Estimates from a network trained on simulations for known or invented materials.

compound & symmetry & system & theory & remark & result \\
\hline
Sm3InO6 & Cmc21 & - & ML-HSE06 & - & electronic permittivity 4.0 \\
hexagonal CuZr$_{6}$P$_{2}$(11$\bar{2}$1) surface & P$\bar{6}$2m, hexagonal & - & an ML model of the study of adsorption in HSE06 (starting from r²SCAN's structures) & - & adsorption energy of COOH by HSE06 -3.1 eV \\
amorphous Ge$_{0.16}$As$_{0.61}$Se$_{0.23}$ & - & - & ML-r²SCAN+rVV10 & a learned potential made the glass & Young's modulus 27 GPa \\
stannite-type InZn$_{2}$CuSe$_{4}$ & - & - & an ML model of a calculation of effective masses (r²SCAN on HSE06's structure, without spin-orbit coupling) & - & mean hole mass 0.8 mₑ \\
amorphous Ca23Ge8Se69 & - & - & ML-r²SCAN+rVV10 & a learned potential made the glass & formation energy -0.7 eV/atom \\
tetragonal BeCdSe$_{2}$ & I$\bar{4}$2d, tetragonal & v$_{\mathrm{Se}}$ center & ML-HSE06 & further charges may be stable & transition level above valence band (+1/0) 1.3 eV \\
Na(110) deposited on C-terminated Ti$_{3}$AlC(111) & - & - & ML-r²SCAN+rVV10 & this method failed a lab check & work of separation 1.5 J/m² \\
Hf2IrAl3 & C2221 & - & ML-BEEF-vdW & - & estimated band gap 0.0 eV \\
monolayer α-In2Se3 (octahedral In down) on TiC(100) & - & - & ML-r²SCAN+rVV10 & - & unrelaxed work of separation 0.6 J/m² \\
amorphous P0.8Y0.2O2.3 on In2AsP & - & - & ML-r²SCAN with hybrid band edges & a learned potential made the glass; this method failed a lab check & electron barrier 5.1 eV \\
rhombohedral Ti$_{3}$Dy(10$\bar{1}$4) surface & R$\bar{3}$m, rhombohedral & - & ML-r2SCAN & - & work function 3.2 eV \\
amorphous SiBO$_{x}$N$_{y}$ (Si:B = 96:4, O:N = 54:46) & - & - & ML-r²SCAN+rVV10 & a learned potential made the glass & density 2.6 g/cm³ \\
trigonal CaSF$_{6}$(10$\bar{1}$1) surface & P3$_{1}$21, trigonal & - & ML-r2SCAN & - & surface energy 0.2 J/m2 \\
monoclinic Mo$_{6}$ZnAl$_{4}$Ca$_{7}$ & C2/m, monoclinic & - & ML-r2SCAN & - & shear modulus 29 GPa \\
Cr(110) contact to 1L-BiOBr & - & - & ML-r²SCAN+rVV10 & - & unrelaxed work of separation 0.9 J/m² \\
SrHf$_{x}$Ti$_{1-x}$O$_{3}$ (x = 0.5)/SrZr$_{x}$Sn$_{1-x}$O$_{3}$ (x = 0.25) interface, (001) orientation, at the in-plane lattice constant of SrTiO$_{3}$ & - & - & an ML model of a dielectric-dependent hybrid + spin-orbit coupling & this method failed a lab check & hole barrier from the first layer into the second 0.5 eV \\
La & P63/mmc & dilute Se solute & ML-r2SCAN & - & heat of solution from its element -2.6 eV \\
Cs3HgSe3 & C2/m & - & ML-HSE06 & - & estimated band gap 2.0 eV \\
orthorhombic Cd$_{3}$Er$_{2}$Na$_{5}$Cl$_{17}$ & Pnma, orthorhombic & O$_{\mathrm{Cl}}$ center & ML-r²SCAN+rVV10 with HSE06 band edges & further charges may be stable; 4f levels left out & transition level above valence band (0/-1) 1.8 eV \\
monoclinic BiBaBSe$_{4}$ & P2$_{1}$, monoclinic & - & ML-r²SCAN+rVV10 & without LO-TO splitting & highest zone-center phonon frequency 789 cm-1 \\
rhombohedral Bi$_{2}$S$_{3}$ & R$\bar{3}$c, rhombohedral & neutral v$_{\mathrm{S}}$ center, S-rich & ML-r2SCAN & - & formation energy 1.7 eV \\
amorphous Ge$_{0.24}$Sb$_{0.4}$Te$_{0.22}$S$_{0.14}$ & - & - & ML-r2SCAN & a learned potential made the glass & static dielectric constant 35 \\
orthorhombic Nb$_{2}$Ba$_{5}$O$_{10}$(100) surface & Cmc2$_{1}$, orthorhombic & from the bulk band edges & ML-HSE06 & - & ionization energy 4.0 eV \\
Ba26LuO26N & Fm-3m & (110) surface, from the bulk band edges & ML-HSE06 & - & ionization energy 2.6 eV \\